Estimates, from a fitted model

compound | ML-estimated band gap [eV]
Na$_3$P$_5$H$_{24}$O$_{26}$ 7.21
Ga$_{2.85}$Ge$_{0.15}$Fe 0.44
VWS₅ 1.04
K$_6$Mn$_3$GeS$_8$ 2.50
Ba2HoInSe5 2.28
Mn$_{0.85}$Zn$_{0.15}$GeN$_2$ 2.69
NiSiO$_3$ (nickel metasilicate) 4.65
PIrS 1.75
Mo$_{0.8}$W$_{0.2}$S$_2$ 1.97
Tb$_3$Fe$_{4.94}$Mn$_{0.06}$O$_{12}$ (Ia$\bar{3}$d, no. 230) 1.86
Cs$_2$Fe$_3$S$_4$ 0.97
Ba2PBr 1.81
K$_4$Mn$_2$Ga$_3$AgTe$_9$ 1.30
C$_{0.8}$N$_{0.2}$ 3.22
Ge0.03Te0.06Pb0.97Se0.94 0.23
RbZn$_2$BBr$_{1.5}$F$_{0.5}$O$_3$ 5.92
Mg$_{0.3}$Mn$_{0.7}$SiN$_2$ 3.72
Pb4As2I3 0.79
Ba2BrN (P63/mmc) 1.91
Tl$_2$Ag$_3$P$_3$Se$_{12}$ 1.82
Na$_2$Be$_4$B$_{3.5}$Al$_{0.5}$O$_{11}$ 6.40
NaAlSnS$_4$ 2.88
SrBa$_2$Bi$_2$ (P$\bar{3}$m1, no. 164) 0.74
SrSi7N10 3.97